Estimated by a model fitted to DFT

YOF, +1 state of the Zr interstitial, rhombohedral by ML-estimated r2SCAN → migration barrier 1.86 eV
bixbyite In2O3, mobile interstitial Ti in charge state +3 by estimated r2SCAN → activation energy for migration 1.47 eV
SiO2, F on the O site paired with a O vacancy in charge state +3, α-quartz by ML-estimated HSE06 → kinetic barrier to long-range diffusion 3.31 eV
Ge, interstitial Mo in the +2 charge state, diamond-cubic by ML-estimated r2SCAN → diffusion barrier 0.99 eV
SiC, vacancy-assisted Cl on Si sites (with V_Si) carrying total charge 0, 4H by ML-predicted HSE06 → rate-limiting migration barrier 5.33 eV
ZnTe, Ru atom at an interstitial site in the +2 charge state, zinc-blende by ML-estimated HSE06 → hopping barrier for long-range diffusion 1.15 eV
Al2O3, As_Al + V_Al complex with charge -1, corundum by surrogate HSE06 → migration enthalpy 2.58 eV
GaP (F-43m), mobile interstitial Ta, q = +3, zinc-blende by estimated r2SCAN → long-range migration barrier 1.69 eV
wurtzite ZnO, Fe_Zn-V_Zn pair, q = -1 by estimated HSE06 → migration barrier 1.17 eV
BN (P63/mmc), diffusing Cr interstitials, q = +2, hexagonal by ML-r2SCAN → activation energy for migration 0.44 eV
AlAs, vanadium interstitial migration, +2 charge state by ML-predicted DFT-r2SCAN → migration barrier 1.68 eV
Ga2O3, +3 state of substitutional I on the O sublattice diffusing with a O vacancy, β-phase by ML-estimated r2SCAN → kinetic barrier to long-range diffusion 2.45 eV
BeO, mobile interstitial C [+2], wurtzite by ML-predicted r2SCAN → kinetic barrier to long-range diffusion 1.67 eV
CdTe, +2 state of vacancy-mediated S_Te (V_Te partner), zinc-blende by ML-predicted r2SCAN → migration barrier 1.15 eV
monoclinic HfO2, Au_i(+1) by estimated HSE06 → migration barrier 2.38 eV
GaN (P63mc), substitutional Fe on the Ga sublattice diffusing with a Ga vacancy carrying total charge -1, wurtzite by estimated HSE06 → hopping barrier for long-range diffusion 2.51 eV
BAs, Mn on interstitial sites carrying total charge +1, zinc-blende by ML-estimated r2SCAN → migration barrier 2.01 eV
ZrSiO4 (I41/amd), migration of interstitial Sc, zircon-type, charge +3 by ML-estimated r2SCAN → migration barrier 0.53 eV
Ta (Im-3m), vacancy-mediated Lu diffusion, bcc, on Ta's site, paired with a vacancy of Ta by ML-estimated r2SCAN → activation energy for migration 1.05 eV
C (Fd-3m), migration of interstitial Sb, diamond-cubic, charge +1 by surrogate r2SCAN → migration energy 4.91 eV
TiO2, vacancy-mediated F_O (V_O partner) with charge +1, anatase by ML-predicted r2SCAN → long-range migration barrier 2.39 eV
cuprite Cu2O, Be_int, q = +2 by ML-HSE06 → migration barrier 0.61 eV
MgO (Fm-3m), Cl_i in the -1 charge state, rock-salt by ML-HSE06 → migration barrier 1.39 eV
Y2O3 (Ia-3), interstitial Lu atoms, q = +3, bixbyite by surrogate r2SCAN → migration enthalpy 2 eV
Sc2O3, Te_O + V_O complex with charge 0, bixbyite by ML-predicted HSE06 → long-range migration barrier 3.45 eV
ZnSe, interstitial S atom [+1], zinc-blende by ML-r2SCAN → rate-limiting migration barrier 0.63 eV
AlN, interstitial As in the +1 charge state, wurtzite by estimated r2SCAN → migration barrier 1.17 eV
Si2N2O, mobile interstitial As in the +3 charge state, orthorhombic by ML-predicted r2SCAN → migration barrier 1.08 eV
C54 TiSi2, N_Si-V_Si pair by surrogate r2SCAN → migration barrier 1.14 eV
fcc Cu, Bi(Cu) diffusing via V(Cu) by ML-estimated r2SCAN → migration enthalpy 0.91 eV
zinc-blende GaSb, Ti substituting Ga and migrating via a Ga vacancy carrying total charge -2 by surrogate HSE06 → migration enthalpy 1.87 eV
NiSi2, Zn_Si–V_Si complex, fluorite-type by ML-r2SCAN → long-range migration barrier 1.98 eV